Estimates, from a fitted model

For each compound: ML-estimated elastic constant C33 [GPa]; ML-estimated volume per atom [Å³]
Cs0.3Rb0.7NiCl3 (cesium rubidium nickel chloride) = 51, 25.5
Ba4SbV0.03P0.97O = 73, 33.4
LaBe2Ag3Se5 (lanthanum beryllium silver selenide) = 90, 21.3
Ga3Rh2Cl15 (gallium rhodium chloride) = 33.8, 25.3
CsRhF4 (cesium rhodium fluoride) = 69, 16.60
Na3CrBr6 (sodium chromium bromide) = 29.5, 28.3
C6Au = 140, 11.29
hexagonal RbSe2OsO8 (P63/mmc) = 54, 15.52